Machine-learning estimates, not calculations

1. Fm-3m Ir2P(110) on Pcca BiGaO3(001): surrogate r2SCAN+rVV10 (remark: this method failed a lab check: work of separation) interface separation energy 1.08 J m⁻²
2. Cu(111) [Fm3̄m]/K₂MgH₄(001) [I4/mmm] junction: surrogate r2SCAN+rVV10 (remark: this method failed a lab check: work of separation) interface separation energy 0.48 J m⁻²
3. Ir₂Si(010) [Pnma]/Cu₂GeS₃(010) [Cc] junction: surrogate r2SCAN+rVV10 (remark: this method failed a lab check: work of separation) interface separation energy 1.97 J m⁻²
4. La₂O₃(0001) [P3̄m1]/GaGeTe(0001) [R3̄m] junction: surrogate r2SCAN+rVV10 interface separation energy 0.41 J m⁻²
5. PtGe(001) [Pnma]/SiS₂(110) [Ibam] junction: surrogate r2SCAN+rVV10 (remark: this method failed a lab check: work of separation) interface separation energy 0.26 J m⁻²
6. Fd-3m MgAl2O4(110) on F-43m LiAlGe(110): surrogate r2SCAN+rVV10 interface separation energy 1.57 J m⁻²
7. La(111) on YSi(010) (CrB structure): surrogate r2SCAN+rVV10 (remark: this method has passed no lab check, and failed one on pairs that react) work of interfacial separation per unit area 1.78 J m⁻²
8. Bi(0001) [R3̄m]/RbErO₂(101̄4) [R3̄m] junction: surrogate r2SCAN+rVV10 (remark: this method failed a lab check: work of separation) interface separation energy 0.34 J m⁻²
9. TaN(101̄1) [P6̄m2]/MgF₂(100) [P4₂/mnm] junction: surrogate r2SCAN+rVV10 (remark: this method failed a lab check: work of separation) interface separation energy 1.23 J m⁻²
10. Cs₂TeBr₆(100) [Fm3̄m]/SrO₂(001) [I4/mmm] junction: surrogate r2SCAN+rVV10 interface separation energy 0.17 J m⁻²
11. Mg(0001) [P6₃/mmc]/Fe₄N(110) [Pm3̄m] junction: surrogate r2SCAN+rVV10 interface separation energy 1.99 J m⁻²
12. B₁₃C₂(011̄2) [R3̄m]/WS₂(0001) [P6₃/mmc] junction: surrogate r2SCAN+rVV10 (remark: this method failed a lab check: work of separation) interface separation energy 0.6 J m⁻²